Surrogate-model predictions

ML-predicted HSE06 gives one Mn atom in place of a host Zr atom directly beside an extra N atom between lattice sites in monoclinic ZrO2 (space group P21/c) a binding energy (positive if they attract) (between neutral defects) of 1.79 eV. ML-HSE06 predicts that the Ag_Si-Te_Si complex in c-Si (remark: shallow levels aren't counted) has a CBM-referenced depth of ε(+2/+1) of 1.11 eV. ML-HSE06 predicts that Sr on the Ga site next to interstitial As in cubic GaAs has a binding energy (positive if they attract) (Sr_Ga(0) + As_i(+2) → Sr_Ga–As_i(+2)) of 0.93 eV. surrogate r2SCAN gives Bi_Ni–V_Ni pair in NiSi (orthorhombic) a long-range migration barrier of 2.51 eV. ML-estimated HSE06 predicts that the +1 state of Cr(i) in GaN (space group P63mc) (wurtzite) has a migration barrier of 1.46 eV. surrogate HSE06 predicts that a single O interstitial with a single P atom replacing Ga as its nearest neighbour in zinc-blende GaSb (space group F-43m) (remark: shallow levels aren't counted) has a position of the +2/0 level above the VBM of 0.35 eV. ML-r2SCAN predicts that interstitial H atoms in the -1 charge state in ZnTe (zinc-blende) has a diffusion barrier of 0.85 eV. ML-predicted HSE06 predicts that the +4 state of Mo interstitial in cuprite Cu2O has an activation energy for migration of 0.97 eV. estimated HSE06 predicts that the first-neighbour pair formed by the I-on-O substitution and a single N atom replacing O in hafnon (HfSiO4) has a E_B (neutral) of 4.16 eV. ML-predicted HSE06 predicts that Fe at a Zn site paired with a Li interstitial in wurtzite ZnO (space group P63mc) has a binding energy of the +1 complex of 0.09 eV. ML-HSE06 predicts that Ga on the O site next to an Al vacancy in rhombohedral LaAlO3 has a binding energy of the -2 complex of 2.5 eV. ML-estimated r2SCAN gives the Te_Ge–V_Ge complex in the -1 charge state in Ge (diamond-cubic) a migration barrier of 1.16 eV. ML-predicted HSE06 predicts that Zr in place of one Al atom paired with a Be atom at an interstitial site in 2H-AlN has a binding energy of the complex formed via Zr_Al(+1) + Be_i(0) → Zr_Al–Be_i(+1) of 0.82 eV. ML-estimated HSE06 predicts that P replacing an In atom beside Lu replacing an In atom in CuAu-I ordered InGaAs2 (space group P-4m2) (an ordered alloy) has a binding energy of the neutral pair of 0.21 eV. ML-HSE06 predicts that the +1 state of substitutional Cl on the O sublattice diffusing with a O vacancy in bixbyite Y2O3 has a migration energy of 2.95 eV. ML-predicted HSE06 predicts that Br on the Se sublattice next to a single Cr interstitial in zinc-blende ZnSe (space group F-43m) has a binding energy for all-neutral constituents of 0.22 eV. ML-predicted HSE06 gives the 1NN complex of one Sr atom in place of a host In atom with Se substituting for P in zinc-blende InP (space group F-43m) a fixed-charge binding energy for Se_P(+1) + Sr_In(-1) → Se_P–Sr_In(0) of 0.54 eV. estimated r2SCAN predicts that the +2 state of Pd_int in GaP (space group F-43m) (zinc-blende) has a rate-limiting migration barrier of 0.93 eV. ML-estimated HSE06 gives the first-neighbour pair formed by a single Lu atom replacing Mg and one Hf atom in place of a host Mg atom in MgO (space group Fm-3m) a binding energy of the 0 complex of 0.78 eV. surrogate HSE06 predicts that silver at an aluminum site next to a magnesium atom occupying an aluminum site in alpha-Al2O3 has a charge-conserving binding energy for Ag_Al(+1) + Mg_Al(0) → Ag_Al–Mg_Al(+1) of 0.55 eV. ML-HSE06 gives a vacancy left by a missing N atom with substitutional Ag on the Si site as its nearest neighbour in β-Si3N4 (remark: shallow levels aren't counted) a E(0/-1) − E_VBM of 1.95 eV. estimated HSE06 predicts that a complex of F in place of one S atom and P at a Mo site in 2H-MoS2 (space group P63/mmc) (remark: shallow levels aren't counted) has a 0/-1 charge-state transition energy above the VBM of 1.15 eV. ML-predicted r2SCAN predicts that Mn_In with a neighbouring V_In with charge -2 in In2O3 (space group Ia-3) (bixbyite) has a diffusion barrier of 2.21 eV. ML-predicted r2SCAN predicts that migration of interstitial N in HfO2 (space group Pca21) (polar orthorhombic, charge +3) has an energy barrier for diffusion (excluding formation) of 0.93 eV.